crystal & symmetry & case & method & result \\
\hline
ScY2 & P6_3/mmc & - & ML-DFT (r2SCAN) & stiffness matrix element C12 27 GPa \\
SrZr(PO4)2 & C2/m & - & ML-r2SCAN shifted to the HSE06 gap & energy at which direct absorption first reaches 1 per micrometre 6.30 eV \\
AlSrSe3 & Cmc2_1 & for T = 300 K & ML-r2SCAN+rVV10 & volumetric heat capacity at constant volume 1.40 MJ/(m³ K) \\
As2SO6 & P2_12_12 & - & ML-r2SCAN+rVV10 & stiffness matrix element C66 20.2 GPa \\
SnSc4HfCa2O12 & R3 & - & ML-DFT (r2SCAN) & highest polar longitudinal optical phonon frequency 722 cm^-1 \\
SnAg2BaS4 & I222 & (0 0 1)-oriented surface, from the bulk band edges & ML-DFT (r2SCAN) & CBM depth below vacuum 4.09 eV \\
Au3Bi4InHf16N8 & Immm & - & ML-DFT (r2SCAN) & stiffness matrix element C13 79 GPa \\
AuAgTbGe2 & I-4m2 & - & ML-DFT (r2SCAN) & stiffness matrix element C66 34.5 GPa \\
GaK5Cl8 & F-43m & - & ML-r2SCAN+rVV10 & estimated Eg (with SOC) 4.32 eV \\
CoCd7Cu16O32 & C2 & - & ML-r2SCAN+U & magnetic energy difference ΔE = E_other − EFM (lowest-energy other order) -2 meV per magnetic atom \\
C18H28N4O2S2Si & P-1 & - & ML-r2SCAN+rVV10 & stiffness matrix element C44 6.0 GPa \\
WTaTi2 & F-43m & - & ML-DFT (r2SCAN) & plasmonic quality factor −ε1/ε2 at 633 nm 0.07 \\
Ga3Na4Ge3O12At & P-43n & - & ML-DFT (r2SCAN) & incompressibility K 56 GPa \\
Y4Ga6Si6SnPt & P3m1 & - & ML-DFT (r2SCAN) & width of the energy range where the principal components of Re ε differ in sign 0.000 eV \\
CrAlLa2O6 & R3 & - & ML-r2SCAN+U & volume dependence of the magnetic moment, ∂ln m/∂ln V 0.14 \\
ScFeGe2O8 & P-1 & - & ML-r2SCAN+U & maximum atomic magnetic moment μ_max 3.23 μ_B \\